Properties predicted by machine learning (not simulated directly):

## Y2Cs3I9 (P-3m1), (10-10) surface
ML-r2SCAN results
surface energy σ: 0.08 J/m^2

## Tl2Mg3Se6 (P-3m1), (0001) surface
ML-r2SCAN results
ionization potential (IP): 5.73 eV

## CoGa3/AlN(10-10) Schottky contact
ML-r2SCAN results
interface energy: 1.95 J/m^2

## InGd3S6 (R-3), Zr substituting for Gd, in the growth that favours it most
ML-r2SCAN with HSE06 band edges results
remark: further charges may be stable
ΔHf (EF = E_VBM + Eg/2): 0.08 eV

## BiBrCl4 (C2/c), (11-1) surface
ML-r2SCAN results
ionization potential (IP): 7.59 eV

## melt-quenched amorphous (SiO2)0.612(Al2O3)0.176(SrO)0.212
ML-r2SCAN results
remark: a learned potential made the glass
estimated Eg (with band tails): 4.44 eV

## Sr2GeO4 (Pna21), interstitial B
an ML model of the study of a defect (r2SCAN, against HSE06's band edges) results
remark: further charges may be stable
defect formation energy (DFE) with EF at the center of the band gap, under defect-favoring growth conditions: 2.05 eV

## AgAsSe3 (Pna2_1)
ML-r2SCAN+rVV10 results
average electron effective mass: 0.84 m0

## Nb2ScK3O8 (P-1)
ML-DD-r2SCANH with spin-orbit coupling results
estimated VBM–CBM gap: 7.48 eV

## InLiK2As2 (Cmce), Li antisite on the In site, in the growth that favours it most
ML-r2SCAN+rVV10 with HSE06 band edges results
remark: further charges may be stable
ΔHf (EF = E_VBM + Eg/2): 0.50 eV

## ZrBaH2I8 (P-1)
ML-HSE06 results
estimated VBM–CBM gap: 2.55 eV

## Ga4CdP4S (R3m)
ML-r2SCAN and r2SCAN+rVV10 results
static dielectric constant: 10.8

## ordered Mg0.5Cd0.5S (R-3m), S antisite on the Cd site
ML-r2SCAN with HSE06 band edges results
remark: further charges may be stable
(+/0) CTL above the VBM: 0.75 eV

## AlAuS2 (I-42m)
ML-r2SCAN+rVV10 results
average electron effective mass: 0.41 m0

## melt-quenched amorphous (Nb2O5)0.661(SiO2)0.261(La2O3)0.078
ML-r2SCAN+rVV10 results
remark: a learned potential made the glass
dens.: 4.18 g/cm^3

## P-43m Cu3NbS4(110) on Ia-3 La2O3(110)
ML-r2SCAN+rVV10 with HSE06 band edges results
valence band offset (Cu3NbS4 relative to La2O3): 1.03 eV